formula; space group; theory; E_CB2 − E_CB1 [eV]
Rb2PbBe2F8; R-3m, No. 166; ML-r²SCAN; 0.63
LiGeO(PO4); Pna21; ML-r²SCAN; 1.22
SrNbWO6; P2_1/c, No. 14; ML-r²SCAN; 0.00
C24H30O18Th6Tb2; P-1, No. 2; ML-r2SCAN+rVV10; 0.07
CaAl2SnO6; C2/c; ML-r²SCAN; 2.27
Ca2Ni4Se3N8O31; P1, No. 1; ML-r2SCAN+U; 0.12
Fr2VPdS2; C2/m; ML-r2SCAN+rVV10; 0.38
Se12H9ScO6; Pmc2_1, No. 26; ML-r2SCAN+rVV10; 0.00
K3Sc2UTe6; C2/m; ML-r2SCAN+rVV10; 0.20
C4H4BrN3; Cmce; ML-r2SCAN+rVV10; 0.01
AsNbO4; C2/c, No. 15; ML-r²SCAN; 0.10
Rb2MoO2(As2O7); C2/c, No. 15; ML-r²SCAN; 0.01